Estimates, from a fitted model

Each compound, then its ML-estimated formation enthalpy [eV per atom]
Ti0.6O0.4H1.5: -0.92
B<sub>3</sub>Nd: -0.56
intermetallic Y<sub>17</sub>Sn<sub>4</sub>: -0.46
Ba2EuSn2S5: -1.67
Rb<sub>2</sub>NaPrCl<sub>6</sub> (rubidium sodium praseodymium chloride): -2.43
Se<sub>0.93</sub>Te<sub>0.07</sub>: 0.02
Ga<sub>2</sub>GeO<sub>5</sub>: -2.16
GaLaTe<sub>2</sub> (gallium lanthanum telluride): -1.25
EuOF: -3.81
intermetallic OsSn<sub>3</sub>: -0.06
Rb<sub>2</sub>GeAl<sub>4</sub>O<sub>9</sub>: -2.96
Cs<sub>3</sub>NbBiB<sub>3</sub>O<sub>10</sub>: -2.43
Mo3C2: -0.15
BaAgS<sub>3</sub> (barium silver sulfide): -1.07
intermetallic Ag<sub>2</sub>Sn: -0.03
Rb<sub>2</sub>PdCl<sub>4</sub> (rubidium palladium chloride): -1.65
Yb<sub>6</sub>Co<sub>4</sub>O<sub>13</sub> (ytterbium cobalt oxide): -2.80
TmNbO<sub>4</sub> (thulium niobium oxide): -3.46
LuO<sub>2</sub> (lutetium oxide): -3.35
Pr2Al2O2: -2.19
Imma KAlH2CO5: -2.06
Ba<sub>7</sub>MgGe<sub>4</sub> (barium magnesium germanide): -0.56
AlB2P3O12: -2.74
Ti<sub>3</sub>N<sub>1.0965</sub>S<sub>0.1935</sub>: -1.25
K3Nd14Te6O36: -2.86
P-3c1 Mg<sub>4</sub>Sb<sub>2</sub>O<sub>9</sub>: -2.50
CaCl<sub>2</sub>O<sub>6</sub>: -0.84
Pd<sub>2</sub>P<sub>3</sub> (palladium phosphide): -0.43
K<sub>6</sub>Na<sub>3</sub>Gd<sub>3</sub>BeCl<sub>20</sub>: -2.35
As<sub>5</sub>In<sub>24</sub>: -0.05
Rb2PtCl4: -1.58
LaSH: -1.78